# Output of a DFT surrogate (not first-principles results)

[ML-r2SCAN] LaCu2/InAlAs2(001): interface energy = -1.19 J m-2
[ML-r2SCAN] HfPt3/InGaP2(110): interface energy = 0.95 J m-2
[ML-r2SCAN] Nb4N5/O-terminated diamond(110): interface energy = -1.48 J m-2
[ML-r2SCAN] YRh on α-Ga2O3(11-20): interface energy = -3.76 J m-2